{"compound": "EuYbH2I2", "space_group": "P4mm, tetragonal", "method": "ML-r2SCAN+rVV10", "estimated band gap [eV]": 0.47}
{"compound": "amorphous Si6Sb11Te83", "method": "ML-r2SCAN+rVV10", "remark": "a learned potential made the glass", "dens. [g/cc]": 5.56}
{"compound": "LiCuCdSiSe4", "space_group": "I-4, tetragonal", "system": "Li vacancy (V_Li)", "method": "ML-HSE06", "remark": "further charges may be stable", "(-1/0) level relative to the valence band maximum [eV]": 0.13}
{"compound": "Rh(111) on Si-ended RuSi(111) (caesium chloride structure)", "method": "ML-r2SCAN+rVV10", "remark": "this method failed a lab check", "separation work [J/m²]": 4.14}
{"compound": "Hg0.1875Cd0.125Mg0.6875S/AlP, coherently strained to (110)-oriented AlAs", "method": "ML-HSE06 with spin–orbit coupling", "remark": "this method failed a lab check", "VBM of Hg0.1875Cd0.125Mg0.6875S relative to AlP [eV]": -1.11}
{"compound": "a-Bi0.39P0.27Ti0.19Si0.15Ox", "method": "ML-r2SCAN with HSE06's shift", "remark": "a learned potential made the glass; this method failed a lab check", "estimated Tauc gap [eV]": 4.04}
{"compound": "CaSnO3/SrZr0.25Ti0.75O3, coherently strained to (001)-oriented SrZr0.25Ti0.75O3", "method": "an ML model of a dielectric-dependent hybrid with spin–orbit coupling", "remark": "this method failed a lab check", "VBM of CaSnO3 relative to SrZr0.25Ti0.75O3 [eV]": -0.87}
{"compound": "RuZn3 on Si(111), with segregated W", "method": "ML-r2SCAN with HSE06 band edges", "remark": "this method failed a lab check", "electron barrier height [eV]": 0.55}
{"compound": "cubic C(100)/trigonal MgBe2N2(0001) heterojunction", "method": "ML-r2SCAN+rVV10 with HSE06 band edges", "VBM of C relative to MgBe2N2 [eV]": 0.72}
{"compound": "interface between CuPd(110) and α-cristobalite-structured SiO2(001)", "method": "ML-r2SCAN+rVV10 with HSE06 band edges", "electron barrier height [eV]": 3.74}
{"compound": "(100)-oriented BaCaZnBi2 surface", "space_group": "Cmc2_1, orthorhombic", "system": "from the bulk band edges", "method": "ML-r2SCAN+rVV10", "ionization energy [eV]": 3.45}
{"compound": "BN", "space_group": "P6_3/mmc, hexagonal", "system": "Sb substituting for B (Sb_B)", "method": "ML-DD-RSH-CAM", "remark": "further charges may be stable", "(0/+1) level relative to the valence band maximum [eV]": 2.59}
{"compound": "Pnma IrGe(001) on P-1 Mg2V2O7(001)", "method": "ML-r2SCAN+rVV10 with HSE06 band edges", "remark": "this method failed a lab check", "electron barrier height [eV]": 0.46}
{"compound": "HfRh3 contact on ZnS(001)", "method": "ML-r²SCAN", "interface energy [J/m²]": 0.43}
{"compound": "SiTe", "space_group": "Cmc2_1, orthorhombic", "method": "ML-r2SCAN and r2SCAN+rVV10", "electronic dielectric constant": 10.5}
{"compound": "Na3Sc2(PO4)3", "space_group": "Cc", "method": "ML-PBE0", "remark": "without LO-TO splitting", "ω_max(Γ) [cm^-1]": 1177}
{"compound": "a-Sr0.51Hf0.49Ox", "method": "ML-r2SCAN with HSE06's shift", "remark": "a learned potential made the glass; this method failed a lab check", "estimated Tauc gap [eV]": 5.24}
{"compound": "a-Se0.61Si0.32Te0.07", "method": "ML-r2SCAN+rVV10", "remark": "a learned potential made the glass", "E-modulus [GPa]": 12.8}
{"compound": "(100)-oriented SnSbNbO6 surface", "space_group": "Cc, monoclinic", "method": "ML-r²SCAN", "surface formation energy [J/m²]": 0.45}
{"compound": "CsVInBiO6", "space_group": "Cc, monoclinic", "method": "ML-r2SCAN+rVV10", "electron band mass [m_0]": 3.4}
{"compound": "a-ZrO2 with a Cd3Hf metal gate, interfacial oxygen 4.5 nm⁻²", "method": "ML-r²SCAN", "remark": "a learned potential made the glass; this method failed a lab check", "effective work function of the metal on the dielectric [eV]": 3.89}
{"compound": "Bi2(SiO3)2(SiO4)", "space_group": "C2/c", "system": "neutral O vacancy, O-rich", "method": "ML-r²SCAN", "formation enthalpy [eV]": 0.96}
{"compound": "La0.5Bi0.5ScO3/LaGa0.5Sc0.5O3 on SrZr0.5Hf0.5O3(001)", "method": "an ML model of a dielectric-dependent hybrid with spin–orbit coupling", "remark": "this method failed a lab check", "CBM of LaGa0.5Sc0.5O3 relative to La0.5Bi0.5ScO3 [eV]": 1.83}
{"compound": "Rh2Na3Sb", "space_group": "Pn-3m, cubic", "method": "ML-r²SCAN", "heat of formation [eV per atom]": -0.08}
{"compound": "Rb2NiTiO4", "space_group": "C2/c", "method": "ML-r2SCAN+U, with HSE06's ε∞", "ε(0)": 9.0}
{"compound": "Ag2NiN3", "space_group": "Imm2", "system": "(010) surface", "method": "ML-RPBE", "adsorption energy of atomic carbon at the GGA-RPBE level [eV]": 3.77}
{"compound": "amorphous yttrium zirconium oxynitride (Y0.52Zr0.48O1.059N0.454)", "method": "ML-r2SCAN with HSE06's shift", "remark": "a learned potential made the glass; this method failed a lab check", "estimated Tauc gap [eV]": 3.45}
{"compound": "NaYSi2O6", "space_group": "C2/c, monoclinic", "method": "ML-r²SCAN", "hole effective mass [m_0]": 4.6}
{"compound": "Er5Ga3 on SiGe(110)", "method": "ML-r²SCAN", "interface energy [J/m²]": -0.65}
{"compound": "Na2GaRhO4", "space_group": "C2/m, monoclinic", "method": "ML-r²SCAN", "isotopically pure average lattice thermal conductivity at 300 K (r2SCAN, BTE) [W m-1 K-1]": 14.2}
{"compound": "(110)-oriented Hf2MgSe2SO5 surface", "space_group": "Cc, monoclinic", "system": "from the bulk band edges", "method": "ML-HSE06", "ionization energy [eV]": 6.01}
{"compound": "Ba3GeO", "space_group": "Pnma", "system": "(112) surface", "method": "ML-r2SCAN+rVV10", "ionization energy [eV]": 1.79}